README: all listed values are machine-learned estimates of what the stated method would give and should not be cited as calculations or measurements. Some random noise has been added.

Applied to a single Hf interstitial at the plane of contact between a-Zr0.6Tm0.4O1.54N0.17 and Si(001) (remark: an idealized interface; a learned potential made the glass), ML-predicted r2SCAN gives the segregation energy per atom (most stable interface position minus a position inside the semiconductor) as -8.3 eV.
For a system consisting of the Ag interstitial where ScPt3 meets Si(111) (remark: an idealized interface), the ML-predicted r2SCAN best-site segregation energy (interface minus semiconductor interior) is about -2.0 eV.
[ML-predicted r2SCAN] The segregation energy (negative when the best interface site is more stable than a site inside the semiconductor) for substitutional Ge on the Si site at an interface site in the Au/Si(110) stack (remark: an idealized interface) is about 0.18 eV.
What does ML-predicted r2SCAN give for the interfacial dopant segregation energy of one Co atom in an interstitial position in the interfacial region of YGe/Si(111) (remark: an idealized interface)? -1.3 eV.
Our ML-predicted r2SCAN estimate of the segregation energy (dopant energy at the best interface site minus that inside the semiconductor) for the Na interstitial at the Ge(001) face beneath a layer of C49-TiSi2 (remark: an idealized interface) is about -1.5 eV.
For reference, the ML-predicted r2SCAN segregation energy (minimum dopant energy over interface sites minus its energy within the semiconductor) for one Nb atom in an interstitial position at the interface that Si(001) forms with TiPdGe (remark: an idealized interface) is about -1.6 eV.
Turning to one Pt atom in an interstitial position at an interface site in the Y3Au2/SiGe(001) stack (remark: an idealized interface), the ML-predicted r2SCAN interfacial segregation energy amounts to -2.2 eV.
For the interface segregation energy (lowest-energy interface site minus semiconductor bulk site) for an extra Pt atom between lattice sites at the Si(001) face beneath a layer of Ti2Cu3 (relaxed from COD 1525232) (remark: an idealized interface), the ML-predicted r2SCAN value is -3.4 eV.
For Ti at an interstitial site at the interface between Y (hcp) and Si(110) (remark: an idealized interface), ML-predicted r2SCAN gives the solute segregation energy (energy with the dopant at its preferred interface site less that with it in the semiconductor) as -2.7 eV.
Next is the Ti3Ir (relaxed from COD 1537950)/Si(110) heterointerface hosting the In-on-Si substitution (remark: an idealized interface), where ML-predicted r2SCAN puts the segregation energy per atom (most stable interface position minus a position inside the semiconductor) at about -1.4 eV.
For a substitutional Sb atom at the plane of contact between a-Si0.6Ca0.4O1.16N0.29 and SiGe(001) (remark: an idealized interface; a learned potential made the glass), the ML-predicted r2SCAN interfacial segregation energy (energy at the preferred interface site, taking the semiconductor interior as zero) is -0.76 eV.
With exchange and correlation described by ML-predicted r2SCAN, the segregation energy for the NiSi2/Si(110) heterointerface hosting Mg substituting for Si (remark: an idealized interface) is -3.1 eV.
The segregation energy per atom (most stable interface position minus a position inside the semiconductor) for one Cr atom in an interstitial position at the interface of Ge(111) with an overlayer of Cr3Ge (remark: an idealized interface), according to ML-predicted r2SCAN, is -3.4 eV.
The interfacial dopant segregation energy obtained with ML-predicted r2SCAN for In at a site normally held by Si in the interfacial region of Al/Si(110) (remark: an idealized interface) is about -1.0 eV.
For PdSn3 on Si(001) with an interstitial Na atom at the interface (remark: an idealized interface), the ML-predicted r2SCAN energy of segregation (dopant at the optimal interface site minus dopant in the semiconductor) is -2.1 eV.
